Approximate values from a learned model (not calculations):

CsO2Sc (C2/c) by ML-r2SCAN → enthalpy of formation -2.85 eV per atom